compound	symmetry	functional	result
(101) PbBiGe2O7 surface	I4/m	ML-r²SCAN+U	E_surf 0.59 J m⁻²
ZnCrTiSe3S	P41	ML-HSE06	estimated energy gap 1.07 eV